TaON (100)/CdAs$_2$O$_6$ (10$\bar{1}$0) interface by ML-r2SCAN+rVV10 with HSE06 band edges -> valence offset (film less substrate) 1.83 eV
AlSb (110)/Xe (110) interface by ML-r2SCAN+rVV10 with HSE06 band edges -> valence offset (film less substrate) 3.22 eV
R3m RbIO3(11-20) on I4/mmm Li2CN2(101) by ML-r2SCAN+rVV10 with HSE06 band edges -> valence offset (film less substrate) -1.42 eV
InGaO$_3$ (10$\bar{1}$2)/GeSe (100) interface by ML-r2SCAN+rVV10 with HSE06 band edges -> valence offset (film less substrate) -3.38 eV
LuN (100)/BaSiF$_6$ (11$\bar{2}$0) interface by ML-r2SCAN+rVV10 with HSE06 band edges -> valence offset (film less substrate) 6.50 eV
Pmc21 ScAlN2(010) [wurtzite (10-10)] on Pca21 HfO2(100) by ML-r2SCAN+rVV10 with HSE06 band edges -> valence offset (film less substrate) 2.27 eV
PdS$_2$ (001)/SrTiO$_3$ (100) interface by ML-r2SCAN+rVV10 with HSE06 band edges -> valence offset (film less substrate) 1.31 eV
P42/mnm GeO2(110) on Pnma La2TiO5(001), fit 2 by ML-r2SCAN+rVV10 with HSE06 band edges -> valence offset (film less substrate) -0.73 eV
BaMgF$_4$ (010)/GdNbO$_4$ (110) interface by ML-r2SCAN+rVV10 with HSE06 band edges (remark: 4f levels left out) -> valence offset (film less substrate) -3.27 eV
MoSe$_2$ (0001)/BaZnO$_2$ (01$\bar{1}$2) interface by ML-r2SCAN+rVV10 with HSE06 band edges -> valence offset (film less substrate) 0.81 eV
RbHoS$_2$ (10$\bar{1}$4)/NaBr (100) interface by ML-r2SCAN+rVV10 with HSE06 band edges (remark: 4f levels left out) -> valence offset (film less substrate) 1.58 eV
NaInS$_2$ (10$\bar{1}$4)/AlInP$_2$ (100) [zincblende (110)] interface by ML-r2SCAN+rVV10 with HSE06 band edges -> valence offset (film less substrate) -1.48 eV
Fd-3m C(111) on P63mc CdSe(0001)B, fit 2 by ML-r2SCAN+rVV10 with HSE06 band edges -> valence offset (film less substrate) -0.48 eV
LaGaO$_3$ (110)/SnSb$_2$Te$_4$ (0001) interface, lattice match 2 by ML-r2SCAN+rVV10 with HSE06 band edges -> valence offset (film less substrate) -2.57 eV
V$_2$O$_5$ (001)/Sb$_2$S$_3$ (100) interface by ML-r2SCAN+rVV10 with HSE06 band edges -> valence offset (film less substrate) -2.44 eV
MgF$_2$ (110)/GaP (110) interface by ML-r2SCAN+rVV10 with HSE06 band edges -> valence offset (film less substrate) -6.02 eV
cubic GeTe (100)/monoclinic Ga$_2$O$_3$ (100) interface by ML-r2SCAN+rVV10 with HSE06 band edges -> valence offset (film less substrate) 3.46 eV
Cmcm Ta3N5(001) on I-42d CuInS2(110) by ML-r2SCAN+rVV10 with HSE06 band edges -> valence offset (film less substrate) -0.79 eV
WO$_3$ (001)/trigonal SiO$_2$ (10$\bar{1}$1) interface, lattice match 4 by ML-r2SCAN+rVV10 with HSE06 band edges -> valence offset (film less substrate) 0.59 eV
Fm-3m SrO(100) on Fm-3m NaBr(100) by ML-r2SCAN+rVV10 with HSE06 band edges -> valence offset (film less substrate) 1.25 eV
R3m InSe(0001) on P63mc ZnO(0001)A by ML-r2SCAN+rVV10 with HSE06 band edges -> valence offset (film less substrate) 1.50 eV
CdSiAs$_2$ (101)/Bi$_{12}$SiO$_{20}$ (100) interface by ML-r2SCAN+rVV10 with HSE06 band edges -> valence offset (film less substrate) 1.85 eV
Fm-3m LiI(111) on P63/mmc GaSe(0001) by ML-r2SCAN+rVV10 with HSE06 band edges -> valence offset (film less substrate) -0.17 eV
CrN (100)/LiO (11$\bar{2}$0) interface by ML-r2SCAN+rVV10 with HSE06 band edges -> valence offset (film less substrate) 1.79 eV